Rough figures, taken from calculations and perturbed at random

Q: What does approximate HSE give for the (Ge_Al + Y_Al) complex in wurtzite aluminum nitride (remark: the host may rearrange around Ge_Al–Y_Al(-1))?
A: The (+1/-1) defect level above the top of the valence band is 4.49 eV.

Task: estimate the approximate HSE result for the (La_Hf + Zr_Hf) complex in hafnium oxide (HfO2) [Pca2_1].
Answer: complex binding energy (La_Hf× + Zr_Hf× → (La_Hf-Zr_Hf)×, positive if bound) -0.07 eV

Task: estimate the approximate HSE result for P on Si's site next to Si on Hf's site in HfSiO4 [I41/amd].
Answer: complex binding energy (P_Si• + Si_Hf′′ → (P_Si-Si_Hf)′, positive if bound) 1.04 eV

Q: What does approximate HSE give for Ge on Ga's site next to Si on Ga's site in β-Ga2O3 [C2/m]?
A: The complex binding energy (Ge_Ga• + Si_Ga• → (Ge_Ga-Si_Ga)••, positive if bound) is -0.5 eV.

Task: estimate the approximate HSE result for the (Si_Zr + Ta_Zr) complex in m-zirconia (remark: some electrons of Si_Zr–Ta_Zr(-2) may be the host's own).
Answer: (-1/-2) defect level above the top of the valence band 5 eV

Q: What does approximate HSE give for the (Al_Si + B_Si) complex in 4H-silicon carbide?
A: The (0/-1) defect level above the top of the valence band is 0.39 eV.

Task: estimate the approximate HSE result for the (Ga_Si + Mn_i) complex in diamond cubic silicon [Fd-3m].
Answer: complex binding energy (Fermi level in the middle of the gap, positive if bound) 1.08 eV

Q: What does approximate HSE give for the (C_Si + Va_O) complex in low quartz (silica) (remark: C_Si–v_O(+2) may not be converged)?
A: The complex binding energy (C_Si× + Va_O•• → (C_Si-Va_O)••, positive if bound) is 3.35 eV.

Task: estimate the approximate HSE result for the (Cl_O + Si_Al) complex in α-alumina.
Answer: complex binding energy (Cl_O• + Si_Al• → (Cl_O-Si_Al)••, positive if bound) -1.11 eV

Q: What does approximate HSE give for Be on Ga's site next to a vacancy of Ga in wurtzite GaN [P63mc] (remark: Be_Ga–v_Ga(-4) may not be converged; Be_Ga–v_Ga can rearrange into a lower defect)?
A: The (-3/-4) defect level below the bottom of the conduction band is 0.11 eV.

Task: estimate the approximate HSE result for the (N_O + Ta_Hf) complex in HZO (HfZrO4) [Pc] (an ordered alloy) (remark: some electrons of N_O–Ta_Hf(-5) may be the host's own; N_O–Ta_Hf(-5) may not be converged; some electrons of Ta_Hf(-4) may be the host's own).
Answer: complex binding energy (N_O′ + Ta_Hf′′′′ → (N_O-Ta_Hf)′′′′′, positive if bound) -0.03 eV

Task: estimate the approximate HSE result for the (Va_Mg + Va_O) complex in periclase (magnesium oxide).
Answer: complex binding energy (Va_Mg′ + Va_O•• → (Va_Mg-Va_O)•, positive if bound) 1.88 eV